Task: estimate the ML-HSE06 + spin-orbit coupling result for a Mg0.75Zn0.25S/Mg0.125Zn0.875S heterostructure on GaAs(001) (remark: this method failed a lab check).
Answer: conduction band discontinuity ΔEc (positive if higher in the second layer) -0.27 eV

Q: What does ML-HSE06 + spin-orbit coupling give for a ZnO/Ga0.9375Al0.0625N heterostructure on ZnO(0001) (remark: this method failed a lab check)?
A: The conduction band discontinuity ΔEc (positive if higher in the second layer) is 0.36 eV.

Task: estimate the ML-HSE06 + spin-orbit coupling result for GaAs0.3125Sb0.6875/ZnS0.6875Se0.25Te0.0625 on GaAs(110) (remark: this method failed a lab check).
Answer: conduction band discontinuity ΔEc (positive if higher in the second layer) 0.09 eV

Q: What does ML-HSE06 + spin-orbit coupling give for a Ga0.625Al0.375Sb/Mg0.4375Hg0.5625Te heterostructure on CdTe(001) (remark: this method failed a lab check)?
A: The conduction band discontinuity ΔEc (positive if higher in the second layer) is -0.21 eV.